Estimates for ideal, clean interfaces

Fd-3m LiZn(111) on Fm-3m Li2O(111) | estimated r2SCAN+rVV10 (remark: this method failed a lab check: work of separation) | W_sep: 0.59 J m-2
PdHg (111) on InTe (111) | estimated r2SCAN+rVV10 | W_sep: 1.73 J m-2
In4Se3 (010) on Cu2CdSiTe4 (001) | estimated r2SCAN+rVV10 | W_sep: 0.27 J m-2
Pm-3m CuAu3(111) on Fm-3m K2Te(111) | estimated r2SCAN+rVV10 (remark: this method failed a lab check: work of separation) | W_sep: 0.57 J m-2
film of Al3Sc (111) on ScB2 (10−11) (aluminium diboride structure) | estimated r2SCAN+rVV10 (remark: this method has passed no lab check, and failed one on pairs that react) | W_sep: 2.51 J m-2
LiPd (0001) on MoSi2 (110) | estimated r2SCAN+rVV10 | W_sep: 3.16 J m-2
monoclinic HfO2 (10-1) on Th3N4 (0001) | estimated r2SCAN+rVV10 | W_sep: 1.96 J m-2
I4/mmm TiAl3(101) on I4/mmm TiGa3(001) | estimated r2SCAN+rVV10 | W_sep: 3.01 J m-2
LiGa (110) on Cu2ZnSiTe4 (110) | estimated r2SCAN+rVV10 (remark: this method failed a lab check: work of separation) | W_sep: 0.98 J m-2
TiO2 (110) (P42/mnm) on YI3 (0001) | estimated r2SCAN+rVV10 | W_sep: 0.24 J m-2
TiB (001) on InGaAs2 (100) [zincblende (110)] | estimated r2SCAN+rVV10 (remark: this method failed a lab check: work of separation) | W_sep: 2.3 J m-2
W2B (001) on orthorhombic CaSnO3 (010) | estimated r2SCAN+rVV10 (remark: this method failed a lab check: work of separation) | W_sep: 3.91 J m-2
I4/mmm TiAl3(112) on P63/mmc Li3As(0001) | estimated r2SCAN+rVV10 (remark: this method failed a lab check: work of separation) | W_sep: 0.94 J m-2
TiC (100) on Ir2P (100) | estimated r2SCAN+rVV10 | W_sep: 4.15 J m-2
Pd3Sn (111) on MgCl2 (0001) | estimated r2SCAN+rVV10 (remark: this method failed a lab check: work of separation) | W_sep: 0.29 J m-2
Ga2Te5 (101) on Si (110) | estimated r2SCAN+rVV10 | W_sep: 1.49 J m-2
WB2 (0001) on rock-salt NbN (100) | estimated r2SCAN+rVV10 | W_sep: 3.45 J m-2
Bi2Ru2O7 (111) on RbSmO2 (0001) | estimated r2SCAN+rVV10 (remark: this method failed a lab check: work of separation) | W_sep: 0.72 J m-2
P6/mmm HfB2(10-11) on P-3m1 Ta2C(0001) | estimated r2SCAN+rVV10 | W_sep: 4.85 J m-2
CdSnAs2 (110) on GaSb (110) | estimated r2SCAN+rVV10 | W_sep: 1.38 J m-2
NiSi (001) on TbMg (100) | estimated r2SCAN+rVV10 | W_sep: 3.36 J m-2
Ir(001) on SrO-ended SrTiO3(001) (cubic perovskite structure) | estimated r2SCAN+rVV10 (remark: this method failed a lab check: a work of adhesion's change between two substrates) | W_sep: 1.23 J m-2
RbLuSe2 (0001) on BaAu2P4 (001) | estimated r2SCAN+rVV10 | W_sep: 0.43 J m-2
PdHg (111) on GaSb (100) | estimated r2SCAN+rVV10 (remark: this method failed a lab check: work of separation) | W_sep: 1.81 J m-2
LaGa2 (0001) on Cs2HgO2 (001) | estimated r2SCAN+rVV10 (remark: this method failed a lab check: work of separation) | W_sep: 0.44 J m-2
film of Ir (001) on N-terminated Ta2N (11−21) (ε-Fe2N structure) | estimated r2SCAN+rVV10 (remark: this method has passed no lab check, and failed one on pairs that react) | W_sep: 3.89 J m-2
Ta (110) on YNi2 (111) | estimated r2SCAN+rVV10 | W_sep: 3.45 J m-2
Ru (10-10) on InP (110) | estimated r2SCAN+rVV10 (remark: this method failed a lab check: work of separation) | W_sep: 2.95 J m-2
Ta3N5 (001) on NaErS2 (10-14) | estimated r2SCAN+rVV10 | W_sep: 1.06 J m-2
film of W (110) on W5Si3 (101) (W5Si3 structure) | estimated r2SCAN+rVV10 (remark: this method has passed no lab check, and failed one on pairs that react) | W_sep: 4.97 J m-2
CaO (100) on RuGa2 (001) | estimated r2SCAN+rVV10 | W_sep: 0.95 J m-2
TaO2 (100) on TiTe2 (0001) | estimated r2SCAN+rVV10 | W_sep: 0.29 J m-2